Predictions of a model fitted to DFT for real and hypothetical materials (not first-principles results).

Compound & Theory & Remark & Interfacial work of separation [J m⁻²] \\
\hline
2L-NaW$_2$O$_2$Br$_6$ & ML-r2SCAN+rVV10 & this method failed a lab check & 0.24 \\
2L-Ni$_2$BiTe$_2$ & ML-r2SCAN+rVV10 & this method failed a lab check & 0.44 \\
2L-Pt$_2$TlS$_3$ & ML-r2SCAN+rVV10 & this method failed a lab check & 0.49 \\
2L-TiTeSe & ML-r2SCAN+rVV10 & this method failed a lab check & 0.33 \\
2L-SnPS$_3$ & ML-r2SCAN+rVV10 & this method failed a lab check & 0.24 \\
bilayer SSe & ML-r2SCAN+rVV10 & this method failed a lab check & 0.28 \\
2L-(VO)$_2$TeO$_4$ & ML-r2SCAN+rVV10 & this method failed a lab check & 0.63 \\
2L-Al$_2$Se$_3$ & ML-r2SCAN+rVV10 & this method failed a lab check & 0.25 \\
bilayer TaMn2Cl3 & ML-r2SCAN+rVV10 & this method failed a lab check & 0.26 \\
2L-TiOBr & ML-r2SCAN+rVV10 & this method failed a lab check & 0.23 \\
2L-Bi$_2$Te$_2$Se & ML-r2SCAN+rVV10 & this method failed a lab check & 0.29 \\
2L-HfTeS$_4$ & ML-r2SCAN+rVV10 & this method failed a lab check & 0.26 \\